| crystal | symmetry | system | theory | E_form [eV] |
|---|---|---|---|---|
| Mn2GaC | P63/mmc, no. 194 | neutral gallium vacancy, at the Ga-rich extreme | ML-r²SCAN | 1.83 |